Please note that all values here are machine-learned estimates of the indicated method's results, not actual calculations or measurements. Some random noise has been added.

We consider the Se-on-Si substitution at the boundary between Si(001) and a film of BaGe (remark: an idealized interface), for which the ML-r2SCAN interface segregation energy (referenced to the dopant inside the semiconductor, negative if the best interface site attracts it) is -2.6 eV.
At the ML-r2SCAN level, the minimum segregation energy (interface minus semiconductor interior, at the most favourable site) for an interstitial vanadium atom located at the Si(110)/Mg (hcp) boundary (remark: an idealized interface) is -1.27 eV.
[ML-r2SCAN] The segregation energy (dopant energy at the best interface site minus that inside the semiconductor) for Pt (fcc) on Si(001) with substitutional Te on the Si site at the interface (remark: an idealized interface) is -1.9 eV.
Checked the ML-r2SCAN segregation energy (negative when the best interface site is more stable than a site inside the semiconductor) for the Pt2Ge (Fe2P type)/Si(001) interface with Ru at an interstitial site (remark: an idealized interface) and got -3.0 eV.
The predicted segregation energy (energy change on moving the dopant from inside the semiconductor to its most stable interface site) for a substitutional Al atom at the interface between amorphous SrO and SiGe(001) (remark: an idealized interface; a learned potential made the glass), using ML-r2SCAN, is -0.4 eV.
